## Be₃Ni on Al₂O₃
ML-DFT-r2SCAN results
remark: a learned potential made the glass; this method failed a lab check
effective work function: 3.75 eV

## Ge₂VO₄(BO₄) (Pmmn)
ML-DFT-r2SCAN results
bulk modulus: 164 GPa

## SrSnO3/LaGaO3 on La0.5Bi0.5InO3(001)
an ML model of a dielectric-dependent hybrid with spin–orbit coupling results
remark: this method failed a lab check
hole barrier from the first layer into the second: -0.59 eV

## LaSi2 on InAlP2(110)
ML-DFT-r2SCAN results
interface energy: -0.10 J/m²

## InBi₃ (Pm-3m)
ML-r2SCAN+rVV10 results
plasma frequency: 8.34 eV

## Ga₄SnO₇ (Pmn2₁), Gaᵢ center, at the allowed chemical potentials that minimize its formation energy
ML-r2SCAN with HSE06 band edges results
remark: further charges may be stable
formation energy with Fermi level in mid gap: 1.21 eV

## amorphous As₀.₄₄Te₀.₄₃S₀.₁₃
ML-r2SCAN with HSE06's shift results
remark: a learned potential made the glass; this method failed a lab check
estimated Tauc gap: 0.80 eV

## CuAu2AsS4 (I-42m)
ML-r2SCAN+rVV10 results
formation energy: -0.01 eV/atom